Estimates for ideal, clean interfaces

ML-r2SCAN+rVV10 gives Fd-3m LaNi2(111) on Cmce Bi2TeO6(110) (remark: this method failed a lab check: work of separation) a work of separation of 4.46 J/m². ML-r2SCAN+rVV10 gives cubic PrB6(111) grown on tetragonal NbP(101) a work of separation of 1.95 J/m². ML-r2SCAN+rVV10 predicts that Fm-3m Au(110) on P42/mnm IrO2(110) has a work of separation of 1.65 J/m². ML-r2SCAN+rVV10 predicts that α-Ta(110) grown on trigonal Ta2C(0001) has a work of separation of 5.81 J/m².